According to ML-HSE, RbLiBaF4 (space group I4_1, No. 80) has a predicted band gap of 8.8 eV.
At the ML-r2SCAN+rVV10 level, Ni(001) on WB(110) (α-MoB structure) (remark: this method failed a lab check) shows a work of separation of 4.5 J/m².
At the ML-r2SCAN with HSE06's shift level, a-GeNbCaOxNy (Ge:Nb:Ca = 77:20:3, O:N = 42:58) (remark: a learned potential made the glass; this method failed a lab check) shows a predicted Tauc gap of 3.0 eV.
According to ML-r²SCAN, nickel containing dissolved iodine at 700 kelvin has a free energy of segregation to grain boundaries of -1.3 eV.